Surrogate-model predictions for possibly hypothetical materials (not simulated directly).

β-In0.25Ga1.75O3/β-Al1.25Ga0.75O3 on β-Ga2O3(−201)
functional: an ML model of a dielectric-dependent hybrid + spin-orbit coupling
remark: this method failed a lab check
electron barrier from β-In<sub>0.25</sub>Ga<sub>1.75</sub>O<sub>3</sub> into β-Al<sub>1.25</sub>Ga<sub>0.75</sub>O<sub>3</sub>: 1.1 eV